Predictions of a model fitted to DFT for real and hypothetical materials (not first-principles results):

* Na7Au9S8 (space group C2), (10-1) surface: ML-r2SCAN+rVV10 ionization energy 4.66 eV
* CsRhSe2 (space group P4_2/mmc, no. 131), (212) surface plane: ML-r2SCAN+rVV10 ionization energy 3.62 eV
* Pa2VS6 (space group C2/m, no. 12), (31-1) surface plane: ML-DFT (r2SCAN) ionization energy 5.42 eV
* AuPS2 (space group C2/c), (021) surface: ML-r2SCAN+rVV10 ionization energy 5.86 eV
* silicon disulfide (SiS2) (space group P-3m1, no. 164), (0001) surface plane: ML-r2SCAN+rVV10 ionization energy 6.73 eV
* MgSiSbP (space group I2_12_12_1, no. 24), (012) surface plane: ML-DFT (r2SCAN) ionization energy 5.05 eV
* K3RbBa4Ca6H24 (space group P2, no. 3), (10-1) surface plane: ML-DFT (r2SCAN) ionization energy 4.34 eV
* Mg6Si2SnSe12 (space group Fddd, no. 70), (001) surface plane: ML-r2SCAN+rVV10 ionization energy 5.93 eV
* V2SiTe2Se2 (space group P1), (01-1) surface: ML-DFT (r2SCAN) ionization energy 4.97 eV
* BaMn(AsO4)2 (space group C2/m), (112) surface: ML-r2SCAN+U ionization energy 7.62 eV
* TlScCr2O8 (space group P-3m1, no. 164), (0001) surface plane: ML-DFT (r2SCAN) ionization energy 7.35 eV
* LiGa5O2N4 (space group P2/m, no. 10), (100) surface plane: ML-DFT (r2SCAN) ionization energy 5.62 eV
* CoInO3 (space group P6_3/mmc, no. 194), (10-11) surface plane: ML-r2SCAN+U ionization energy 5.25 eV
* beryllium iodide (BeI2) (space group P2_13, no. 198), (110) surface plane: ML-DFT (r2SCAN) ionization energy 6.66 eV
* Li3CaMnV3O16 (space group P-1, no. 2), (01-1) surface plane: ML-r2SCAN+rVV10 ionization energy 7.05 eV
* ZrSnTe4 (space group Cmc2_1, no. 36), (310) surface plane: ML-DFT (r2SCAN) ionization energy 4.88 eV